{"compound": "monoclinic AcLa2Tl3Te6", "space_group": "C2/m", "system": "thallium on the lanthanum site (Tl_La)", "method": "ML-HSE06", "remark": "further charges may be stable", "(+1/0) thermodynamic transition level above the valence band edge [eV]": 0.01}
{"compound": "monoclinic SnSr2GeS4", "space_group": "Cm", "system": "tin on the sulfur site (Sn_S)", "method": "ML-r2SCAN with HSE06 band edges", "remark": "further charges may be stable", "(0/-1) thermodynamic transition level above the valence band edge [eV]": 0.80}
{"compound": "NaTaO3/CaTiO3 heterojunction on a (001) SrTiO3 substrate", "method": "an ML model of a dielectric-dependent hybrid + spin-orbit coupling", "remark": "this method failed a lab check", "conduction band offset of the second layer with respect to the first layer [eV]": -0.22}
{"compound": "orthorhombic Al4InAs5", "space_group": "Imm2", "method": "ML-r2SCAN+rVV10", "direction-averaged coefficient of linear thermal expansion (CLTE) at 300 K [ppm/K]": 4.6}
{"compound": "triclinic C9H7BrSrZr3O2", "space_group": "P-1", "system": "(103) face, from the bulk band edges", "method": "ML-HSE06", "ionisation energy [eV]": 5.39}
{"compound": "Y (0001) on Al-terminated Ti2AlN (0001)", "method": "ML-r2SCAN+rVV10", "remark": "this method failed a lab check", "interface separation energy [J m⁻²]": 2.68}
{"compound": "In0.0625Al0.875Ga0.0625As/AlSb0.0625As0.9375 heterojunction on a (001) GaSb substrate", "method": "ML-HSE06 + spin-orbit coupling", "remark": "this method failed a lab check", "valence band offset of the first layer with respect to the second layer [eV]": -0.02}
{"compound": "TiW7As2", "space_group": "Pmma", "system": "(001) surface", "method": "ML-r²SCAN", "r²SCAN adsorption energy of C [eV]": 3.81}
{"compound": "orthorhombic AuCd2BiS4", "space_group": "Cmmm", "method": "ML-r²SCAN", "formation enthalpy [eV atom⁻¹]": -0.42}
{"compound": "hexagonal TiH2I3", "space_group": "P63/mmc", "method": "ML-r2SCAN+U+rVV10", "conduction-band effective mass [m_0]": 5.0}
{"compound": "monoclinic InCaF5", "space_group": "C2/c", "method": "ML-r²SCAN", "m_h* [m_0]": 6.2}
{"compound": "In0.8125Ga0.1875As0.6875P0.3125/CdSe0.375S0.625 heterojunction on a (001) InP substrate", "method": "ML-HSE06 + spin-orbit coupling", "remark": "this method failed a lab check", "conduction band offset of the second layer with respect to the first layer [eV]": 0.02}